Machine-learning estimates, not calculations

Q: What does surrogate HSE06 give for a nearest-neighbor pair of interstitial N and a W_Si substitution in diamond cubic Si [Fd-3m]?
A: The binding energy (attraction positive) for W_Si(+1) + N_i(-1) → W_Si–N_i(0) is 1.52 eV.

Q: What does surrogate HSE06 give for a nearest-neighbor pair of a Sn atom occupying an In site and Fe at an In site in zinc-blende InP [F-43m]?
A: The fixed-charge binding energy (q = 0) is 0.29 eV.